Crystal	Space group	Method	Remark	Result
amorphous (SiO2)0.579(GeO2)0.328(P2O5)0.093	-	ML-r²SCAN+rVV10	a learned potential made the glass	mass density ρm 2.73 g cm⁻³
Sc2MgInN	P-1	ML-r2SCAN	-	shear elastic modulus 64 GPa